| Crystal | Symmetry | System | Method | Remark | Result |
|---|---|---|---|---|---|
| Ti2PtO6 | P321 | - | ML-r²SCAN+U | - | effective mass of electrons 1.7 mₑ |
| lithium nickel molybdenum oxide Li2Ni2Mo3O12 | C2/c, no. 15 | - | ML-r²SCAN+U+rVV10 | - | hole effective mass 9 mₑ |
| amorphous Zr75La17Hf8 oxynitride with 48% N | - | - | ML-r²SCAN+rVV10 | a learned potential made the glass | Young's modulus 131 GPa |
| InGaAs2(110) covered by Ca | - | - | ML-DFT (r2SCAN) | - | interface energy per unit area -3.4 J m-2 |
| FrLiO | Pnma | - | ML-DFT (r2SCAN) | - | electronic dielectric permittivity ε_el (r2SCAN meta-GGA) 3.7 |
| platinum iridium bromide PtIrBr7 | R-3, no. 148 | - | ML-r²SCAN+rVV10 | - | effective mass of electrons 2.2 mₑ |
| thorium tin sulfide ThSnS4 | Cmmm, no. 65 | Al-for-Th substitution (Al(Th)) | ML-r²SCAN with HSE06 band edges | further charges may be stable | trap level E_t − E_v (−1/0) 0.4 eV |
| chromium metal (Cr) | I41/amd, no. 141 | Sc at infinite dilution | ML-DFT (r2SCAN) | - | enthalpy of solution from the pure element 1.4 eV |
| ScHS | I41md | Li on H's site | ML-r²SCAN+rVV10 with HSE06 band edges | further charges may be stable | trap level E_t − E_v (−1/0) 1.6 eV |
| Ba2BiPtF11 | C2/c | interstitial Ba | ML-DD-RSH-CAM | further charges may be stable | trap level E_t − E_v (0/+1) 4.7 eV |
| β-(AlxGa1−x)2O3 (x = 0.75)–β-Ga2O3 heterointerface, (010) orientation, at the in-plane lattice constant of β-Al0.5In0.25Ga1.25O3 | - | - | an ML model of a dielectric-dependent hybrid + spin-orbit coupling | this method failed a lab check | conduction band discontinuity ΔE_c (positive if higher in β-Ga2O3) -1.4 eV |
| CoSr/a-HfO2 interface | - | - | ML-DFT (r2SCAN) | a learned potential made the glass; this method failed a lab check | effective work function of the metal on the dielectric 3.3 eV |
| 1L-MoSe2 with an a-Sc0.9Nd0.1O1.29N0.14 overlayer | - | - | ML-r²SCAN with hybrid band edges | a learned potential made the glass; this method failed a lab check; 4f levels left out | ΔE_c (barrier for electrons) 2.5 eV |
| Al8Fe6Ge2Mo3W | Cmc21, no. 36 | - | ML-DFT (PBEsol) | - | shear modulus 101 GPa |
| SrTiO3–SrxPb1−xTiO3 (x = 0.5) heterointerface, (001) orientation, at the in-plane lattice constant of AgNbO3 | - | - | an ML model of a dielectric-dependent hybrid + spin-orbit coupling | this method failed a lab check | conduction band discontinuity ΔE_c (positive if higher in Sr0.5Pb0.5TiO3) -0.1 eV |
| monolayer MoS2 on TaS2 | - | - | ML-r²SCAN+rVV10 | - | ideal work of separation (unrelaxed) 0.3 J m-2 |